crystal & symmetry & case & functional & remark & result \\
\hline
amorphous Si33Ge5Se21Te41 & - & - & an ML model of a learned potential & - & dens. 3.91 g/cm^3 \\
α-thorium & - & (111) surface plane & an ML model of the study of adsorption in HSE06 (starting from r²SCAN's structures) & - & ΔE_S* (HSE06) -3.22 eV \\
cubic Ca(100)/tetragonal La2O2Te(103) & - & - & ML-r²SCAN+rVV10 & this method failed a lab check & ideal work of separation 0.85 J/m2 \\
Ba3ZnCo3Si3GeO15 & P1 & - & ML-r²SCAN+U and HSE06 & - & static dielectric constant κ 9.3 \\
silver indium oxide & R-3m, no. 166 & Au(i) defect & ML-HSE06 & further charges may be stable & (+/0) donor level above the valence band 1.48 eV \\
Li3AlF6 & P21/c & (10-1) surface & ML-r²SCAN & - & VBM depth below vacuum 8.81 eV \\
single-layer MoS2/Tl(0001) interface & - & - & ML-r²SCAN+rVV10 with HSE06 band edges & this method failed a lab check & electron injection barrier 0.22 eV \\
Sb5Se5S2 & P-3m1, no. 164 & - & ML-r²SCAN+rVV10 & - & heat of formation -0.21 eV atom⁻¹ \\
Hg3H4Cl2N4O4 & Cc, no. 9 & - & ML-r²SCAN+rVV10 & - & effective hole mass 4.2 m₀ \\
Ba0.5Ca0.5Zr0.75Sn0.25O3/BaxCa1−xGeO3 (x = 0.5) heterojunction, (001) orientation, at the in-plane lattice constant of NdGaO3 & - & - & an ML model of a dielectric-dependent hybrid+SOC & this method failed a lab check & valence band offset ΔE_v (positive if lower in Ba0.5Ca0.5GeO3) -0.43 eV \\
RbRh2F6 & Fd-3m & - & ML-r²SCAN & - & plasma energy ħω_p 0.70 eV \\
grossular (Ca3Al2Si3O12) & - & Ni(Al) defect & ML-HSE06 & further charges may be stable & (0/-) acceptor level above the valence band 1.80 eV \\
Mo2SiS6 & P-3m1, no. 164 & (0001) surface plane, from the bulk band edges & ML-HSE06 & - & VBM depth below vacuum 5.83 eV \\
Sb(0001)/V-terminated V3Si(001) (A15 structure) & - & - & ML-r²SCAN+rVV10 & this method failed a lab check & ideal work of separation 2.02 J/m2 \\
In0.5625Ga0.4375As0.0625Sb0.9375/In0.3125Ga0.6875As0.25Sb0.75 heterojunction, (001) orientation, at the in-plane lattice constant of InAs & - & - & ML-HSE06+SOC & this method failed a lab check & valence band offset ΔE_v (positive if lower in In0.3125Ga0.6875As0.25Sb0.75) 0.22 eV \\
C11H10N2 & P-1, no. 2 & - & ML-r²SCAN+rVV10 & - & conduction-band effective mass 4.8 m₀ \\
beryllium indium gallium selenide BeInGaSe4 & I-4, no. 82 & - & ML-r²SCAN+rVV10 & without LO-TO splitting & top zone-centre optical mode 471 cm-1 \\
Pu(OH)2Br & P21/m & (100) surface & ML-r²SCAN & - & VBM depth below vacuum 4.61 eV \\
Y9GeSb2 & Pnma & (010) surface & ML-r²SCAN & - & surface energy σ 1.03 J/m2 \\
CdGa4Sb4S & R3m, no. 160 & - & ML-r²SCAN & - & lattice contribution to the thermal conductivity at 300 K (directional average, single isotope per element, r2SCAN + BTE) 13.0 W/(m·K) \\
MoN on CdZnTe2(001) & - & - & ML-r²SCAN & - & interfacial energy σ -2.24 J/m2 \\
cubic LiI(110)/orthorhombic RuGa2(010) & - & - & ML-r²SCAN+rVV10 & this method failed a lab check & ideal work of separation 0.80 J/m2 \\
La10Ge3Pb3S2 & P-42m, no. 111 & - & ML-vdW-DF-cx & - & predicted electronic band gap 0.00 eV \\
NiAl2Se & R-3m & (01-18) surface & ML-r²SCAN+rVV10 & - & work function 4.74 eV \\